Surrogate-model predictions

We ran ML-predicted r2SCAN+rVV10 on PrMg(111) deposited on TbMg(111) and found that its work of separation is 2.5 J/m². We ran ML-predicted r2SCAN+rVV10 on Zn(10-10) deposited on LaNi<sub>2</sub>(110) and found that its work of separation is 2.7 J/m². When SrZn<sub>2</sub>P<sub>2</sub>(10-11) deposited on RbTmS<sub>2</sub>(10-11) is calculated with ML-predicted r2SCAN+rVV10, the work of separation is 0.6 J/m². We ran ML-predicted r2SCAN+rVV10 on Ag(100) deposited on Ca<sub>2</sub>Ta<sub>2</sub>O<sub>7</sub>(110) (remark: this method failed a lab check: work of separation) and found that its work of separation is 0.5 J/m².